Output of a DFT surrogate for materials that may not exist (not first-principles results):

compound; symmetry; method; formation enthalpy [eV per atom]
hexagonal Al3Co3Si2B; P-62m; ML-r2SCAN; -0.27